Values estimated by a neural network (not simulated directly):

We ran ML-r2SCAN+rVV10 on a-Se₄₃Te₃₃Si₁₇Hf₇ (remark: a learned potential made the glass) and found that its mass per unit volume is 4.55 g/cm3.

We ran ML-r2SCAN+rVV10 on a-Te₆₉Si₁₄Sb₉Zn₈ (remark: a learned potential made the glass) and found that its mass per unit volume is 5.12 g/cm3.

We ran ML-r2SCAN+rVV10 on a-ZnO-SrO (29 mol% SrO, balance ZnO) (remark: a learned potential made the glass) and found that its mass per unit volume is 5.17 g/cm3.

When amorphous Si30Te47Ge23 is calculated with ML-r2SCAN+rVV10 (remark: a learned potential made the glass), the mass per unit volume is 4.56 g/cm3.

We ran ML-r²SCAN on amorphous B41Mo39W20 (remark: a learned potential made the glass) and found that its mass per unit volume is 10.96 g/cm3.

We ran ML-r2SCAN+rVV10 on amorphous Zr53Ga47 oxide (remark: a learned potential made the glass) and found that its mass per unit volume is 5.33 g/cm3.

We ran ML-r2SCAN+rVV10 on a-S₄₄Si₃₀Te₂₆ (remark: a learned potential made the glass) and found that its mass per unit volume is 2.91 g/cm3.

We ran ML-r2SCAN+rVV10 on amorphous Ge45S36Te19 (remark: a learned potential made the glass) and found that its mass per unit volume is 4.22 g/cm3.

We ran ML-r2SCAN+rVV10 on a-Sb₆₅Te₂₇Ge₈ (remark: a learned potential made the glass) and found that its mass per unit volume is 6.03 g/cm3.

We ran ML-r²SCAN on Ti₅₆Y₄₄ metallic glass (remark: a learned potential made the glass) and found that its mass per unit volume is 4.45 g/cm3.

When amorphous Al77Zr12S11 oxide is calculated with ML-r2SCAN+rVV10 (remark: a learned potential made the glass), the mass per unit volume is 3.45 g/cm3.

We ran ML-r2SCAN+rVV10 on a-Nb₂O₅-La₂O₃ (34 mol% La₂O₃, balance Nb₂O₅) (remark: a learned potential made the glass) and found that its mass per unit volume is 5.17 g/cm3.

When a-Zn₀.₇₆Si₀.₂₄O₁.₀₃N₀.₁₄ is calculated with ML-r2SCAN+rVV10 (remark: a learned potential made the glass), the mass per unit volume is 4.63 g/cm3.

We ran ML-r2SCAN+rVV10 on a-Si₀.₅₇Al₀.₃₁K₀.₁₂O₀.₉₆N₀.₄₇ (remark: a learned potential made the glass) and found that its mass per unit volume is 2.71 g/cm3.

We ran ML-r2SCAN+rVV10 on amorphous Hf77K15Sr8 oxide (remark: a learned potential made the glass) and found that its mass per unit volume is 8.16 g/cm3.

We ran ML-r2SCAN+rVV10 on a-HfO₂-WO₃ (45 mol% WO₃, balance HfO₂) (remark: a learned potential made the glass) and found that its mass per unit volume is 7.17 g/cm3.

We ran ML-r2SCAN+rVV10 on a-Se₄₉Sb₃₅Te₁₆ (remark: a learned potential made the glass) and found that its mass per unit volume is 5.36 g/cm3.

We ran ML-r2SCAN+rVV10 on a-Ga₂O₃-ZnO-TiO₂ (34.1 mol% ZnO and 10.9 mol% TiO₂, balance Ga₂O₃) (remark: a learned potential made the glass) and found that its mass per unit volume is 5.16 g/cm3.

When a-Te₄₆As₃₅Nb₁₉ is calculated with ML-r2SCAN+rVV10 (remark: a learned potential made the glass), the mass per unit volume is 5.42 g/cm3.

When a-Sn₀.₄₄In₀.₃Zn₀.₂₆O₁.₅₉ is calculated with ML-r2SCAN+rVV10 (remark: a learned potential made the glass), the mass per unit volume is 6.52 g/cm3.

We ran ML-r2SCAN+rVV10 on amorphous Sb21As8Ge7S64 (remark: a learned potential made the glass) and found that its mass per unit volume is 3.46 g/cm3.

We ran ML-r2SCAN+rVV10 on amorphous Si80Pt20 oxynitride with 7% N (remark: a learned potential made the glass) and found that its mass per unit volume is 3.29 g/cm3.

When amorphous Si69Cu14Ca9Y8 oxide is calculated with ML-r2SCAN+rVV10 (remark: a learned potential made the glass), the mass per unit volume is 2.90 g/cm3.

We ran ML-r2SCAN+rVV10 on a-Bi₂O₃-ZnO (37 mol% Bi₂O₃, balance ZnO) (remark: a learned potential made the glass) and found that its mass per unit volume is 7.56 g/cm3.